ML estimates for possibly hypothetical materials

ML-r2SCAN+U run on BaCa5Mn4Al2O16 (Pm) finished: unscreened plasma frequency = 1.71 eV
ML-r2SCAN+rVV10 with HSE06 band edges run on hexagonal Co(10-10) on an AlP(110) substrate (remark: this method failed a lab check) finished: electron barrier height = 0.65 eV
ML-HSE06+SOC run on Al0.625Ga0.375Sb/In0.3125Ga0.6875As0.5Sb0.5 on In0.5625Ga0.4375Sb(110) (remark: this method failed a lab check) finished: conduction band discontinuity ΔEc (positive if higher in In0.3125Ga0.6875As0.5Sb0.5) = -1.14 eV
ML-r2SCAN+rVV10 run on (SiO2)0.639(BaO)0.314(Al2O3)0.047 glass (remark: a learned potential made the glass) finished: E = 57 GPa
ML-r2SCAN with HSE06's shift run on amorphous Zr12S53Te35 (remark: a learned potential made the glass; this method failed a lab check) finished: estimated Tauc optical gap = 0.88 eV
ML-r²SCAN run on Y4Fe4Ni4GeSi3 (P4mm), neutral Fe vacancy, Fe-rich finished: formation energy = 0.62 eV
ML-r2SCAN+rVV10 run on R-3m NaLuS2(10-14) on Pm-3m BaSnO3(100), fit 2 (remark: this method failed a lab check) finished: ideal work of separation = 1.93 J/m²
ML-r2SCAN+rVV10 with HSE06 band edges run on InGaSb2(112) [zincblende (110)]/Mg2Ge(110) finished: valence band discontinuity ΔEv (positive if higher in InGaSb2) = 0.02 eV
ML-r²SCAN run on crystalline NbRu on amorphous Al2O3 with 4.5 O/nm² between them (remark: a learned potential made the glass; this method failed a lab check) finished: effective work function (EWF) = 4.55 eV
ML-r²SCAN run on S7 Sc3 Sr2 (Imm2) finished: unscreened plasma frequency = 1.86 eV
ML-r²SCAN run on C6H3Br3N2 (P2_1/m) finished: isotopically pure average lattice thermal conductivity at 300 K (r2SCAN, BTE) = 1.16 W m-1 K-1
ML-r2SCAN+rVV10 run on H8 P2 Se8 (Pccn) finished: hole effective mass mp* = 1.63 m0